crystal & theory & remark & V$_t$ shift [V] \\
\hline
amorphous SiO$_2$/HfO$_2$ interface modified by an oxide layer of 50 at.% Sc and 50 at.% Ta on a cation basis & ML-r2SCAN meta-GGA & a learned potential made the glass; this method failed a lab check; the HfO2 is largely crystalline & -0.094 \\
amorphous SiO2/HfO2 with an oxide layer of 75% Tm and 25% Ce & ML-r2SCAN meta-GGA & a learned potential made the glass; this method failed a lab check; the HfO2 is largely crystalline & -0.341 \\
amorphous SiO2/HfO2 with an oxide layer of 50% Al and 50% Ga & ML-r2SCAN meta-GGA & a learned potential made the glass; this method failed a lab check; the HfO2 is largely crystalline & 0.166 \\
amorphous SiO$_2$/HfO$_2$ interface modified by an oxide layer of 75 at.% La and 25 at.% Te on a cation basis & ML-r2SCAN meta-GGA & a learned potential made the glass; this method failed a lab check; the HfO2 is largely crystalline & -0.617 \\
amorphous SiO$_2$/HfO$_2$ interface modified by an oxide layer of 50 at.% Sr and 50 at.% Ta on a cation basis & ML-r2SCAN meta-GGA & a learned potential made the glass; this method failed a lab check; the HfO2 is largely crystalline & -0.639 \\
amorphous SiO$_2$/HfO$_2$ interface modified by an oxide layer of 75 at.% Eu and 25 at.% Lu on a cation basis & ML-r2SCAN meta-GGA & a learned potential made the glass; this method failed a lab check; the HfO2 is largely crystalline & -0.379 \\
amorphous SiO2/HfO2 with an oxide layer of 50% B and 50% Tl & ML-r2SCAN meta-GGA & a learned potential made the glass; this method failed a lab check; the HfO2 is largely crystalline & -0.925 \\
amorphous SiO$_2$/HfO$_2$ with a dipole layer of U oxide (10.9×10¹⁴ cations/cm²) & ML-r2SCAN meta-GGA & a learned potential made the glass; this method failed a lab check; the HfO2 is largely crystalline & -0.257 \\
amorphous SiO2/HfO2 with an oxide layer of 75% Te and 25% Ti & ML-r2SCAN meta-GGA & a learned potential made the glass; this method failed a lab check; the HfO2 is largely crystalline & -0.784 \\
amorphous SiO$_2$/HfO$_2$ interface modified by an oxide layer of 75 at.% La and 25 at.% Nb on a cation basis & ML-r2SCAN meta-GGA & a learned potential made the glass; this method failed a lab check; the HfO2 is largely crystalline & -0.504 \\
amorphous SiO$_2$/HfO$_2$ interface modified by an oxide layer of 75 at.% Bi and 25 at.% Lu on a cation basis & ML-r2SCAN meta-GGA & a learned potential made the glass; this method failed a lab check; the HfO2 is largely crystalline & -0.619 \\
amorphous SiO2/HfO2 with an oxide layer of 75% Rb and 25% Al & ML-r2SCAN meta-GGA & a learned potential made the glass; this method failed a lab check; the HfO2 is largely crystalline & -1.631 \\
amorphous SiO2/HfO2 with an oxide layer of 50% Ba and 50% Ca & ML-r2SCAN meta-GGA & a learned potential made the glass; this method failed a lab check; the HfO2 is largely crystalline & -1.181 \\
amorphous SiO$_2$/HfO$_2$ interface modified by an oxide layer of 50 at.% B and 50 at.% Nb on a cation basis & ML-r2SCAN meta-GGA & a learned potential made the glass; this method failed a lab check; the HfO2 is largely crystalline & -0.192 \\
amorphous SiO$_2$/HfO$_2$ interface modified by an oxide layer of 75 at.% U and 25 at.% Lu on a cation basis & ML-r2SCAN meta-GGA & a learned potential made the glass; this method failed a lab check; the HfO2 is largely crystalline & -0.140 \\
amorphous SiO$_2$/HfO$_2$ interface modified by an oxide layer of 50 at.% B and 50 at.% Sr on a cation basis & ML-r2SCAN meta-GGA & a learned potential made the glass; this method failed a lab check; the HfO2 is largely crystalline & -0.783 \\
amorphous SiO$_2$/HfO$_2$ stack with a layer of gallium oxide & ML-r2SCAN meta-GGA & a learned potential made the glass; this method failed a lab check; the HfO2 is largely crystalline & 0.134 \\
amorphous SiO$_2$/HfO$_2$ interface modified by an oxide layer of 50 at.% Eu and 50 at.% Y on a cation basis & ML-r2SCAN meta-GGA & a learned potential made the glass; this method failed a lab check; the HfO2 is largely crystalline & -0.417 \\
amorphous SiO$_2$/HfO$_2$ interface modified by an oxide layer of 50 at.% Ba and 50 at.% Lu on a cation basis & ML-r2SCAN meta-GGA & a learned potential made the glass; this method failed a lab check; the HfO2 is largely crystalline & -0.869 \\
amorphous SiO$_2$/HfO$_2$ interface modified by an oxide layer of 50 at.% Ba and 50 at.% Sm on a cation basis & ML-r2SCAN meta-GGA & a learned potential made the glass; this method failed a lab check; the HfO2 is largely crystalline & -1.003 \\
amorphous SiO$_2$/HfO$_2$ stack with a layer of thulium oxide & ML-r2SCAN meta-GGA & a learned potential made the glass; this method failed a lab check; the HfO2 is largely crystalline & -0.244 \\
amorphous SiO$_2$/HfO$_2$ interface modified by an oxide layer of 75 at.% Cs and 25 at.% Dy on a cation basis & ML-r2SCAN meta-GGA & a learned potential made the glass; this method failed a lab check; the HfO2 is largely crystalline & -1.769 \\
amorphous SiO$_2$/HfO$_2$ interface modified by an oxide layer of 75 at.% Nb and 25 at.% V on a cation basis & ML-r2SCAN meta-GGA & a learned potential made the glass; this method failed a lab check; the HfO2 is largely crystalline & -0.276 \\
amorphous SiO$_2$/HfO$_2$ interface modified by an oxide layer of 75 at.% La and 25 at.% Ti on a cation basis & ML-r2SCAN meta-GGA & a learned potential made the glass; this method failed a lab check; the HfO2 is largely crystalline & -0.496 \\
amorphous SiO$_2$/HfO$_2$ interface modified by an oxide layer of 75 at.% Ta and 25 at.% Al on a cation basis & ML-r2SCAN meta-GGA & a learned potential made the glass; this method failed a lab check; the HfO2 is largely crystalline & -0.032 \\
amorphous SiO$_2$/HfO$_2$ interface modified by an oxide layer of 75 at.% Al and 25 at.% Pa on a cation basis & ML-r2SCAN meta-GGA & a learned potential made the glass; this method failed a lab check; the HfO2 is largely crystalline & 0.114 \\
amorphous SiO$_2$/HfO$_2$ interface modified by an oxide layer of 75 at.% Pm and 25 at.% Ta on a cation basis & ML-r2SCAN meta-GGA & a learned potential made the glass; this method failed a lab check; the HfO2 is largely crystalline & -0.401 \\
amorphous SiO$_2$/HfO$_2$ interface modified by an oxide layer of 75 at.% Be and 25 at.% Pa on a cation basis & ML-r2SCAN meta-GGA & a learned potential made the glass; this method failed a lab check; the HfO2 is largely crystalline & 0.049 \\
amorphous SiO$_2$/HfO$_2$ interface modified by an oxide layer of 50 at.% Mg and 50 at.% Zr on a cation basis & ML-r2SCAN meta-GGA & a learned potential made the glass; this method failed a lab check; the HfO2 is largely crystalline & -0.186 \\
amorphous SiO2/HfO2 with an oxide layer of 75% Cs and 25% V & ML-r2SCAN meta-GGA & a learned potential made the glass; this method failed a lab check; the HfO2 is largely crystalline & -1.718 \\
amorphous SiO$_2$/HfO$_2$ with a dipole layer of B oxide (10.9×10¹⁴ cations/cm²) & ML-r2SCAN meta-GGA & a learned potential made the glass; this method failed a lab check; the HfO2 is largely crystalline & -0.140 \\